{"compound": "a-SiO₂/a-HfO₂ interface with BeO_x interlayer (Be dose 10.9×10¹⁴ cm⁻²)", "method": "ML-DFT-r2SCAN", "remark": "a learned potential made the glass; this method failed a lab check; the HfO2 is largely crystalline", "threshold shift [V]": 0.05}
{"compound": "(Ho,Nb)Ox-inserted amorphous SiO₂/HfO₂ (inserted cations: 50% Ho, 50% Nb)", "method": "ML-DFT-r2SCAN", "remark": "a learned potential made the glass; this method failed a lab check; the HfO2 is largely crystalline", "threshold shift [V]": -0.15}
{"compound": "(Ti,La)Ox-inserted amorphous SiO₂/HfO₂ (inserted cations: 75% Ti, 25% La)", "method": "ML-DFT-r2SCAN", "remark": "a learned potential made the glass; this method failed a lab check; the HfO2 is largely crystalline", "threshold shift [V]": -0.22}
{"compound": "amorphous SiO2/HfO2 with an oxide layer of 75% Lu and 25% C", "method": "ML-DFT-r2SCAN", "remark": "a learned potential made the glass; this method failed a lab check; the HfO2 is largely crystalline", "threshold shift [V]": -0.28}